## Nb4SiIn3(10-12) surface (space group P6_3/mmc, #194)
ML-r2SCAN meta-GGA results
surface energy: 1.67 J/m2

## LaRh2Sn (space group Pnma, #62)
ML-r2SCAN meta-GGA results
plasma energy: 2.51 eV

## W11Sn4(100) surface (space group P-1, #2)
ML-r2SCAN meta-GGA results
surface energy: 1.31 J/m2

## Hf(0001)/NaCl(110) stack
ML-r²SCAN+rVV10 results
remark: this method failed a lab check
W_sep: 0.73 J/m2

## Nd6YInNi2O16 (space group C2, #5)
ML-PBEsol+U results
static dielectric constant κ: 20.7

## Au2BrCl (space group P-1, #2)
ML-r²SCAN+rVV10 results
effective mass of electrons: 0.63 m₀

## In7CoO12 (space group C2/c), O vacancy, in the growth that favours it most
ML-r²SCAN with HSE06 band edges results
remark: further charges may be stable
energy of defect formation with the Fermi level at the gap centre: -0.53 eV

## Sr2TaN3 (space group Cmcm)
ML-r2SCAN meta-GGA results
estimated bandgap energy: 1.69 eV

## Ti6NiAs2 (space group P-62m, #189), (Ti_Ni + Ni_Ti) defect complex, charge: 0
ML-r2SCAN meta-GGA results
ΔE for site exchange of a nearby atom pair: 2.13 eV

## Cu(001)/Ti-ended CaTiO3(010) stack
ML-r²SCAN+rVV10 with HSE06 band edges results
n-type SBH: 0.37 eV

## In(110)/B4C(010) Schottky contact
ML-r²SCAN+rVV10 with HSE06 band edges results
remark: this method failed a lab check
n-type SBH: 2.03 eV

## amorphous Hf55Al25Sr10La10 oxynitride with 20% N
ML-r²SCAN+rVV10 results
remark: a learned potential made the glass
formation energy E_f: -3.15 eV atom⁻¹